These calculated values have been blurred a little, so none is exact.

For diffusion of interstitial phosphorus in wurtzite zinc(II) oxide (No. 186, +3 charge state) (remark: In r2SCAN a form with the displaced host atom further from the guest, or the host further rearranged, lies up to 0.3 eV below the lowest compact form; At the lowest form or the saddle a carrier is only weakly bound, and spreads over much of the supercell), approximate r²SCAN gives the upper-bound migration barrier for 3D percolation as about 1.68 eV.
Note on AlAs(110) contacted by Cr (remark: this method failed a lab check: a barrier's change between two contacts on one III–V crystal; this method failed a lab check: a barrier's change between two nitrides or other such compounds on Si or Ge): E_c − E_F at the interface with approximate r2SCAN with HSE06 band edges is about 0.43 eV.
For the transition level ε(2-/3-) measured from the VBM for a pair made of a beryllium monovacancy and lithium substituting for beryllium in wurtzite beryllia (No. 186) (remark: Li_Be–v_Be can rearrange into a lower defect), the approximate HSE value is about 3.41 eV.
The value we adopt for the approximate HSE binding energy (neutral pair from neutral constituents, energy released on pairing) of a pair made of oxygen substituting for nitrogen and magnesium substituting for boron in c-boron nitride is about 7.06 eV.
In approximate HSE, the energy change on moving the impurity from the main interface site to the As site in the second atomic layer of AlAs associated with P in place of As at the interface of AlAs on GaAs(001) (1.56×10¹⁴ per cm²) is 0.02 eV.
Evaluating the E_c − E_F at the interface for GaN(101̄0) contacted by Mg₂Er (remark: this method failed its lab check; 4f levels left out) with approximate r2SCAN with HSE06 band edges gives about 0.48 eV.
Density functional theory with approximate HSE puts the dopant energy at the interface relative to that in bulk Si₀.₇₅Ge₀.₂₅ for substitutional N on Ge or Si sites at the Si/Si₀.₇₅Ge₀.₂₅(001) heterointerface (1.66×10¹⁴ per cm²) (remark: another sort of site lies lower; the alloy is an ordered stand-in; a nearly equal site gives another shift) at -0.03 eV.
Density functional theory with approximate r²SCAN puts the upper-bound migration barrier for 3D percolation for Hf migration by the interstitial mechanism in ZrSiO4 (I41/amd, zircon-type, charge +2) (remark: In r2SCAN a form with the displaced host atom further from the guest, or the host further rearranged, lies up to 0.1 eV below the lowest compact form) at 2.37 eV.
Q: What is the approximate r²SCAN migration barrier for 3D percolation for Br migration by the interstitial mechanism in TiO2 (P42/mnm, rutile, charge +1)? A: about 0.8 eV.
For the transition level ε(2-/3-) measured from the VBM of a boron monovacancy in cubic boron nitride (remark: v_B(-3) may not be converged), approximate r²SCAN yields about 3.97 eV.
With exchange and correlation described by approximate r²SCAN, the highest transition-state energy among solute hops for diffusion of rhodium-site tungsten via rhodium vacancies in fcc metallic rhodium (No. 225) is about 2.31 eV.
Checked the approximate HSE migration barrier for 3D percolation for diffusion of interstitial ruthenium in zincblende zinc(II) selenide (No. 216, +2 charge state) (remark: The program warned of excitonic_instability at the lowest form or on the highest hop, so an electronic state may not be the lowest; At the highest saddle the closed shell isn't the lowest electronic state; If the spin changes on the way, to 2 unpaired electrons, the barrier in r2SCAN in the smaller cell could be as low as 1.50 eV; If the spin changes on the way, to 4 unpaired electrons, the barrier in r2SCAN could be as low as 1.34 eV) and got about 2.9 eV.
The predicted transition level ε(5+/3+) measured from the VBM for a pair made of nitrogen substituting for oxygen and hafnium substituting for lanthanum in hexagonal lanthanum(III) oxide (remark: Hf_La–N_O(+5) may not be converged), using approximate r²SCAN, is about 0.81 eV.
The predicted dopant energy at the interface relative to that in bulk InP for Te in place of As or P at the interface of In0.5Ga0.5As on InP(001) (0.72×10¹⁴ per cm²), using approximate r²SCAN, is about 0.0 eV.
For a pair made of the hydrogen interstitial and magnesium substituting for hafnium in monoclinic HZO (No. 7, an ordered alloy) (remark: the host may rearrange around Mg_Hf–H_i(+1); the host may rearrange around Mg_Hf(0)), we find the approximate PBE0 binding energy (Mg_Hf (q = 0) + Hᵢ (q = +1) -> (Mg_Hf–Hᵢ) (q = +1), energy released on pairing) to be about 1.37 eV.
When Ta₂O₅(110) grown on LiBr(100) is treated with approximate r2SCAN+rVV10 with HSE06 band edges, the conduction band step from the substrate to the film is -2.68 eV.
In approximate dielectric-dependent hybrid with spin–orbit coupling, the valence band step from the second layer to the first layer associated with the β-Al₀.₂₅In₀.₂₅Ga₁.₅O₃/β-Ga₁.₅In₀.₅O₃ heterojunction, coherently strained to (010)-oriented β-Al₀.₂₅In₀.₂₅Ga₁.₅O₃ (remark: this method failed a lab check: barrier for holes) is about 0.2 eV.
In the approximate HSE description of Si on N's site next to interstitial H in beta-Si3N4 (P63/m), the metastable transition level ε(2+/+) measured from the VBM is about 1.50 eV.
